Approximate values from a learned model for possibly hypothetical materials (not first-principles results).

Ni2ZrSb(10-10) slab (space group P63/mmc, hexagonal) by ML-r2SCAN => E_vac − EF 4.7 eV
amorphous Sb45Zn32Ga12In11 oxide by ML-r2SCAN+rVV10 (remark: a learned potential made the glass) => material density 6.0 g/cm³
Li2Ge4O9 (space group Pca21, orthorhombic), native lithium interstitial by ML-HSE06 (remark: further charges may be stable) => acceptor level (0/−) above Ev 4.6 eV
Zn3BaF8 (space group I4/mmm, tetragonal), at 300 K by ML-r2SCAN => lattice thermal conductivity without isotope scattering 2.0 W m⁻¹ K⁻¹
ZrZn2/Si (001) interface by ML-r2SCAN with HSE06 band edges (remark: this method failed a lab check) => electron injection barrier 0.2 eV
Ca2Cu3AgP4 (space group R3m, rhombohedral) by ML-r2SCAN+rVV10 => predicted Eg 0.0 eV
In0.5Ga0.5As0.75P0.25–Hg0.875Mg0.125S0.875Se0.125 heterointerface, coherently strained to (001)-oriented InP by ML-HSE06+SOC (remark: this method failed a lab check) => electron barrier from the first layer into the second layer -0.7 eV
YErPt4 (space group F-43m) by ML-PBEsol => formation energy from the elements -1.1 eV/atom
Sr0.5Ba0.5Zr0.5Hf0.5O3–Ca0.5Pb0.5Sn0.75Ge0.25O3 heterointerface, coherently strained to (001)-oriented SrTiO3 by an ML model of a dielectric-dependent hybrid+SOC (remark: this method failed a lab check) => hole barrier from the first layer into the second layer -1.2 eV
Ca5Mg4Ta6O24 (space group I4122) by ML-HSE06 => ion-clamped dielectric constant 3.5
amorphous Ta69Sn21Zr10 oxide by ML-r2SCAN+rVV10 (remark: a learned potential made the glass) => formation energy E_f -2.9 eV/atom
β-(AlxGa1−x)2O3 (x = 0.75)–β-(AlxIn1−x)2O3 (x = 0.75) heterointerface, coherently strained to (010)-oriented β-Al0.25In0.25Ga1.5O3 by an ML model of a dielectric-dependent hybrid+SOC (remark: this method failed a lab check) => electron barrier from the first layer into the second layer -0.6 eV
La2(HPO3)3·H2O (space group P21/c), H vacancy by ML-HSE06 (remark: further charges may be stable) => acceptor level (0/−) above Ev 3.9 eV
β-Al1.25In0.25Ga0.5O3–β-AlInxGa1−xO3 (x = 0.5) heterointerface, coherently strained to (001)-oriented β-Al0.75Ga1.25O3 by an ML model of a dielectric-dependent hybrid+SOC (remark: this method failed a lab check) => electron barrier from the first layer into the second layer -0.6 eV
P-4m2 InGaSb2(001) [zincblende (100)] on F-43m TiCoSb(110) by ML-r2SCAN+rVV10 with HSE06 band edges => hole barrier from the film into the substrate 0.5 eV
Rb2La4Se7 (space group P21/m, monoclinic), neutral missing selenium atom, Se-rich by ML-r2SCAN => formation enthalpy 4.2 eV